ML-r²SCAN+rVV10 predicts that the (2 0 -1) K8IrO2 surface (C2/m) has a surface energy of 0.12 J/m². ML-DFT-r2SCAN predicts that MoFeAl (P-4) has a plasma frequency of 1.55 eV.